Rough figures, taken from calculations and perturbed at random.

The table lists the approximate r²SCAN+rVV10 with HSE06 band edges ΔE_c (film relative to the substrate) for LaYO3 (110) [Pnma]/Ba3V2O8 (0001) [R-3m] as about 2.5 eV.
We report the approximate r²SCAN+rVV10 with HSE06 band edges ΔE_c (film relative to the substrate) for BaZnOS (011) [Cmcm]/InSe (0001) [R3m] as about 3.62 eV.
The approximate r²SCAN+rVV10 with HSE06 band edges value of the ΔE_c (film relative to the substrate) for BaTiO3 (100) [P4mm]/Cu3VSe4 (100) [P-43m] is about 1.5 eV.
Question: For P63/mmc LiNbO2(0001) on Pca21 HfO2(210), what is the ΔE_c (film relative to the substrate) in approximate r²SCAN+rVV10 with HSE06 band edges? Answer: about -0.35 eV.
The ΔE_c (film relative to the substrate) obtained with approximate r²SCAN+rVV10 with HSE06 band edges for C2/m In2Si2O7(010) on P-4m2 HgCdTe2(100) [zincblende (110)] is 1.52 eV.
